Estimates, from a fitted model

compound | ML-estimated optical refractive index
Pr5BWO12 is 2.07
Na0.467Li0.066Ta0.9Nb0.1Ag0.467O3 is 2.21
Ba6Sc2Ti4O17 is 2.21
orthorhombic PrYO3 [Pnma] is 2.08
KPbCl3 is 1.85
Bi2Pb2O7 is 2.69
cubic (OH4)2SnCl6 [Fm-3m] is 1.67
NH4CuCl3 is 1.77
C0.75Zn0.25 is 2.10
RbMgBO3 is 1.56
Cs3GaO3 is 1.78
SrLa2O4 is 2.02
MoCl4 is 2.29
Cs2Fe2B2O7 is 1.77
TlHgSBr is 2.48
RbAgP2O6 is 1.59
Na2CoMo2O12H8 is 1.73
monoclinic FeHS2 [P2_1/c] is 2.87
Gd2GeO5 is 1.92
Sr3Cr2(GeO4)3 is 1.89
Sr2HfF8 is 1.49
MnV0.9Bi0.1SbO6 is 2.35
SrLiF3 is 1.47
NHg4MnF3 is 2.33